These calculated values have been blurred a little, so none is exact

{"formula": "monoclinic HfO2", "case": "nearest-neighbour pair of substitutional Sn on the Hf site and Y occupying one Hf site", "xc": "approximate HSE06", "binding energy for Sn_Hf(0) + Y_Hf(0) → Sn_Hf–Y_Hf(0) [eV]": 0.59}
{"formula": "HfZrO4", "sg": "Pc", "case": "Ti occupying one Hf site directly beside the Mg-on-Hf substitution, an ordered alloy", "xc": "approximate HSE06", "remark": "the host may rearrange around Mg_Hf–Ti_Hf(+2); the host may rearrange around Mg_Hf(+1); a lower state of Mg_Hf(+1) may be missing", "binding energy (positive if they attract) (Mg_Hf(+1) + Ti_Hf(+1) → Mg_Hf–Ti_Hf(+2)) [eV]": 0.55}
{"formula": "zircon-type HfSiO4", "case": "Si substituting for Hf beside B on the Si site", "xc": "approximate HSE06", "complex binding energy, B_Si(-1) + Si_Hf(-2) → B_Si–Si_Hf(-3) [eV]": -0.67}
{"formula": "quartz (SiO2)", "sg": "P3221", "case": "Hf on Si's site next to a vacancy of Si", "xc": "approximate HSE06", "remark": "a lower state of Hf_Si–v_Si(+1) may be missing; Hf_Si–v_Si can rearrange into a lower defect", "binding energy for E_F pinned at the valence band's top [eV]": 3.65}
{"formula": "hexagonal La2O3", "case": "Si_La substitution paired with Y at a La site", "xc": "approximate HSE06", "binding energy of the neutral pair [eV]": 0.56}
{"formula": "Au", "sg": "Fm-3m", "case": "Ge_Au with a neighbouring V_Au, fcc", "xc": "approximate r2SCAN", "activation energy for migration (in all three dimensions) [eV]": 0.33}
{"formula": "bixbyite In2O3", "sg": "Ia-3", "case": "one Mg atom in place of a host In atom adjacent to N substituting for O", "xc": "approximate HSE06", "binding energy (attraction positive) for Mg_In(-1) + N_O(+2) → Mg_In–N_O(+1) [eV]": 1.03}
{"formula": "Y2O3", "case": "B atom at an interstitial site in the +3 charge state, bixbyite", "xc": "approximate HSE06", "rate-limiting migration barrier (in all three dimensions) [eV]": 2.13}
{"formula": "zinc-blende ZnS", "sg": "F-43m", "case": "Cl_S-V_S complex", "xc": "approximate HSE06", "remark": "the host may rearrange around Cl_S–v_S(0)", "binding energy (positive if they attract) (between neutral defects) [eV]": 0.58}
{"formula": "wurtzite GaN", "case": "N vacancy adjacent to As at a site normally held by N", "xc": "approximate HSE06", "+3/+1 level below the conduction band minimum [eV]": 3.19}
{"formula": "zinc-blende AlAs", "case": "Si on the Al site next to a vacant Al site", "xc": "approximate HSE06", "remark": "Si_Al–v_Al can rearrange into a lower defect; v_Al can rearrange into a lower defect", "complex binding energy for total charge 0 [eV]": 0.79}
{"formula": "monoclinic ZrO2", "sg": "P21/c", "case": "F atom occupying an O site next to F on the O site", "xc": "approximate HSE06", "binding energy of the pair in charge state +1 [eV]": 0.31}
{"formula": "2H-MoS2", "sg": "P63/mmc", "case": "complex of a C_S substitution and substitutional O on the S sublattice", "xc": "approximate HSE06", "remark": "C_S–O_S(-1) has its parts in two layers", "equilibrium binding energy at mid-gap [eV]": 0.25}
{"formula": "wurtzite AlN", "case": "1NN complex of the Be_Al substitutional defect with C substituting for N", "xc": "approximate HSE06", "remark": "Be_Al–C_N(+6) can rearrange into a lower defect; Be_Al–C_N(+6) may not be converged; Be_Al–C_N(+4) may not be converged", "ε(+6/+4) referenced to the valence band edge [eV]": 0.19}
{"formula": "β-Ga2O3", "case": "Sn in place of one Ga atom beside substitutional F on the O sublattice", "xc": "approximate HSE06", "binding energy in the neutral charge state [eV]": -0.38}
{"formula": "4H-SiC", "case": "diffusing Mg interstitials, q = +2", "xc": "approximate r2SCAN", "migration barrier (within the (0 0 1) plane) [eV]": 2.84}
{"formula": "cubic Sc2O3", "case": "one Mg atom in place of a host Sc atom with substitutional Al on the Sc site as its nearest neighbour", "xc": "approximate HSE06", "remark": "the host may rearrange around Al_Sc–Mg_Sc(+1)", "+1/0 ionization level above the VBM [eV]": 0.56}
{"formula": "2H-WS2", "sg": "P63/mmc", "case": "substitutional niobium on the tungsten sublattice beside chlorine in place of one sulfur atom", "xc": "approximate HSE06", "charge-neutral pair binding energy [eV]": 1.98}
{"formula": "diamond", "case": "arsenic substituting for carbon next to a Si_C substitution", "xc": "approximate HSE06", "binding energy (positive if they attract) (between neutral defects) [eV]": -2.01}
{"formula": "diamond cubic Si", "sg": "Fd-3m", "case": "one N atom in place of a host Si atom and an empty Si lattice site on neighbouring sites", "xc": "approximate HSE06", "pair binding energy (N_Si(0) + v_Si(0) → N_Si–v_Si(0)) [eV]": 2.77}
{"formula": "rutile SnO2", "sg": "P42/mnm", "case": "zinc on the tin site", "xc": "approximate HSE06", "E(+1/0) − E_VBM [eV]": 0.28}
{"formula": "cubic BAs", "sg": "F-43m", "case": "Be on B's site next to a vacancy of B", "xc": "approximate HSE06", "neutral complex dissociation energy [eV]": 0.73}
{"formula": "GaSb", "sg": "F-43m", "case": "Ga-site Si with an adjacent Ga vacancy carrying total charge -2, zinc-blende", "xc": "approximate r2SCAN", "migration barrier (in all three dimensions) [eV]": 1.87}
{"formula": "rutile TiO2", "sg": "P42/mnm", "case": "Al on Ti's site next to Ga on Ti's site", "xc": "approximate HSE06", "remark": "sensitive to the host's soft mode", "transition level above valence band (0/-2) [eV]": 0.41}